Estimates for ideal, clean interfaces

{"compound": "cubic CoGa(110)/monoclinic ZrTe₃(001)", "method": "ML-estimated r²SCAN+rVV10", "work of separation [J/m²]": 1.52}
{"compound": "Pnma TiB(001) on I41/amd WB(001)", "method": "ML-estimated r²SCAN+rVV10", "work of separation [J/m²]": 5.37}
{"compound": "hexagonal ScTe(10-11)/orthorhombic ZrGe₂(010)", "method": "ML-estimated r²SCAN+rVV10", "work of separation [J/m²]": 1.99}
{"compound": "tetragonal MnAl(001)/tetragonal Mo₅Si₃(100)", "method": "ML-estimated r²SCAN+rVV10", "work of separation [J/m²]": 4.41}
{"compound": "skutterudite IrAs₃(100)/rhombohedral CuRhO₂(01-12)", "method": "ML-estimated r²SCAN+rVV10", "work of separation [J/m²]": 1.79}
{"compound": "cubic TaN(100)/orthorhombic AlGaN₂(010) [wurtzite (10-10)]", "method": "ML-estimated r²SCAN+rVV10", "remark": "this method failed a lab check: work of separation", "work of separation [J/m²]": 2.59}
{"compound": "orthorhombic BaZnF₄(010)/tetragonal CuInSe₂(101)", "method": "ML-estimated r²SCAN+rVV10", "work of separation [J/m²]": 0.29}
{"compound": "rhombohedral SbI₃(01-12)/rhombohedral Sb₂Te₂Se(0001)", "method": "ML-estimated r²SCAN+rVV10", "work of separation [J/m²]": 0.21}
{"compound": "I4/mcm Fe2B(211) on P6/mmm YGa2(10-11)", "method": "ML-estimated r²SCAN+rVV10", "work of separation [J/m²]": 2.85}
{"compound": "R-3m Ba3Nb2O8(01-12) on P31c Ge3N4(10-10)", "method": "ML-estimated r²SCAN+rVV10", "work of separation [J/m²]": 1.76}
{"compound": "Pmc21 InGaN2(010) [wurtzite (10-10)] on P63mc ZnO(10-10)", "method": "ML-estimated r²SCAN+rVV10", "work of separation [J/m²]": 3.29}
{"compound": "cubic LaSb(100)/tetragonal Ba₂OTe(001)", "method": "ML-estimated r²SCAN+rVV10", "remark": "this method failed a lab check: work of separation", "work of separation [J/m²]": 0.33}
{"compound": "D019 Ti₃Al(20-21)/tetragonal InGaAs₂(100) [zincblende (110)]", "method": "ML-estimated r²SCAN+rVV10", "remark": "this method failed a lab check: work of separation", "work of separation [J/m²]": 2.43}
{"compound": "orthorhombic Ru₅Si₃(010)/hexagonal Ti₂AlC(0001)", "method": "ML-estimated r²SCAN+rVV10", "work of separation [J/m²]": 5.07}
{"compound": "I4/mmm WSi2(001) on Fm-3m Ni(111)", "method": "ML-estimated r²SCAN+rVV10", "work of separation [J/m²]": 4.43}
{"compound": "orthorhombic ScGe₂(021)/hexagonal LaGa₂(0001)", "method": "ML-estimated r²SCAN+rVV10", "work of separation [J/m²]": 2.52}
{"compound": "Fm-3m Rh(110) on P4/mmm Ca3BN3(110)", "method": "ML-estimated r²SCAN+rVV10", "remark": "this method failed a lab check: work of separation", "work of separation [J/m²]": 2.08}
{"compound": "rhombohedral B₆As(01-12)/trigonal CaMg₂Bi₂(0001)", "method": "ML-estimated r²SCAN+rVV10", "work of separation [J/m²]": 1.19}
{"compound": "P21/m TaSe3(10-1) on Fm-3m Cs2PtCl6(111)", "method": "ML-estimated r²SCAN+rVV10", "remark": "this method failed a lab check: work of separation", "work of separation [J/m²]": 0.21}
{"compound": "orthorhombic LaRh(010)/monoclinic SrNb₂O₆(011)", "method": "ML-estimated r²SCAN+rVV10", "remark": "this method failed a lab check: work of separation", "work of separation [J/m²]": 1.18}
{"compound": "P63/mmc Zn(0001) on P-421m AgYTe2(001)", "method": "ML-estimated r²SCAN+rVV10", "remark": "this method failed a lab check: work of separation", "work of separation [J/m²]": 0.46}
{"compound": "Pnma LaInO3(100) on Pnma CaSnO3(100)", "method": "ML-estimated r²SCAN+rVV10", "work of separation [J/m²]": 3.1}
{"compound": "cubic LuMg(110)/tetragonal Ti₃Ge(101)", "method": "ML-estimated r²SCAN+rVV10", "work of separation [J/m²]": 2.61}
{"compound": "CsCl-type HoRh(111)/rhombohedral MgB₉N(0001)", "method": "ML-estimated r²SCAN+rVV10", "remark": "this method failed a lab check: work of separation", "work of separation [J/m²]": 3.17}
{"compound": "tetragonal BiOF(001)/cubic BaSnO₃(100)", "method": "ML-estimated r²SCAN+rVV10", "work of separation [J/m²]": 0.73}
{"compound": "tetragonal MnPd(001)/B1 MgO(100)", "method": "ML-estimated r²SCAN+rVV10", "remark": "this method failed a lab check: work of separation", "work of separation [J/m²]": 1.43}
{"compound": "t-HfO₂(101)/cubic ZnSe₂(110)", "method": "ML-estimated r²SCAN+rVV10", "work of separation [J/m²]": 0.68}
{"compound": "CuZn(110) on top of TiSi(110)", "method": "ML-estimated r²SCAN+rVV10", "remark": "this method has passed no lab check, and failed one on pairs that react", "work of separation [J/m²]": 2.47}
{"compound": "Cd(0001) on top of Nb-terminated NbB₂(0001)", "method": "ML-estimated r²SCAN+rVV10", "remark": "this method has passed no lab check, and failed one on pairs that react", "work of separation [J/m²]": 3.21}
{"compound": "monoclinic TaON(100)/tetragonal MnF₂(100)", "method": "ML-estimated r²SCAN+rVV10", "work of separation [J/m²]": 1.5}
{"compound": "orthorhombic RuB₂(110)/cubic MgS(100)", "method": "ML-estimated r²SCAN+rVV10", "remark": "this method failed a lab check: work of separation", "work of separation [J/m²]": 0.85}
{"compound": "I4/mcm Fe2B(001) on Pm-3m TiRu(111)", "method": "ML-estimated r²SCAN+rVV10", "work of separation [J/m²]": 4.42}